Neural-network predictions (not calculations):

With ML-DFT-r2SCAN, we obtain for Ni7ZnAs2 in Pnma a Young's modulus E of 157 GPa.
With ML-r²SCAN+rVV10, we obtain for NbTaNa2Te4 in Pnma a Young's modulus E of 70 GPa.